Cu1 Er1 Ge1 (P63mc, no. 186), (10-12) face
functional: an ML model of the study of adsorption in HSE06+D4 (starting from r²SCAN+rVV10's structures)
CO adsorption energy (HSE06+D4): -1.7 eV

Au1 Cu1 Ge1 Te4 Zn1 (I-4, no. 82), (110) face
functional: ML-RPBE
adsorption energy of COOH calculated with the RPBE functional: 0.1 eV

As1 Te2 (C2, no. 5), (20-3) face
functional: an ML model of the study of adsorption in HSE06+D4 (starting from r²SCAN+rVV10's structures)
CO adsorption energy (HSE06+D4): -0.2 eV

ordered CoTe0.8S0.2 (Imm2, no. 44), (010) face
functional: an ML model of the study of adsorption in HSE06+D4 (starting from r²SCAN's structures)
energy of adsorption of oxygen from D4-corrected HSE06: 1.8 eV

Ge8 Ir1 Y4 (Pmm2, no. 25), (122) face
functional: an ML model of the study of adsorption in HSE06 (starting from r²SCAN's structures)
HSE06 adsorption energy of H: -0.5 eV

Mg1 N1 Ti4 (C2/c, no. 15), (110) face
functional: ML-DFT-r2SCAN
r²SCAN ΔE_ads(H): -1.2 eV

KPt4Sb4 (I4/m), (130) surface
functional: ML-DFT-r2SCAN
r²SCAN ΔE_ads(S): -0.8 eV

Ta3 Th1 Zr4 (Pm-3n, no. 223), (211) face
functional: an ML model of the study of adsorption in HSE06+D4 (starting from r²SCAN's structures)
energy of adsorption of hydrogen from D4-corrected HSE06: -1.2 eV

C3 Ca1 Hf8 N7 Zr1 (P2/m, no. 10), (001) face
functional: ML-DFT-r2SCAN
r2SCAN-calculated adsorption energy E_ads for CO: -1.1 eV

Mg1 O6 U1 Zr1 (P21212, no. 18), (001) face
functional: ML-DFT-r2SCAN
r²SCAN ΔE_ads(H): -0.7 eV

In1 Pd2 Sc1 (Fm-3m, no. 225), (110) face
functional: ML-RPBE
O adsorption energy (RPBE): -1.0 eV

Li4 Pt1 Yb1 (P3m1, no. 156), (11-20) face
functional: ML-RPBE
H adsorption energy (RPBE): -0.5 eV

Bi4 Cs5 S1 (I4/mmm, no. 139), (001) face
functional: ML-RPBE
O adsorption energy (RPBE): 0.7 eV

Ba2ScPaO6 (C2/m), (001) surface
functional: ML-RPBE
adsorption energy of CO calculated with the RPBE functional: -0.5 eV

N1 Ti1 Zn1 Zr1 (Cmcm, no. 63), (010) face
functional: an ML model of the study of adsorption in HSE06 (starting from r²SCAN's structures)
HSE06 adsorption energy of H: -0.8 eV

Pt1 Sb1 Zn1 (R32, no. 155), (21-31) face
functional: an ML model of the study of adsorption in HSE06+D4 (starting from r²SCAN's structures)
energy of adsorption of oxygen from D4-corrected HSE06: 1.1 eV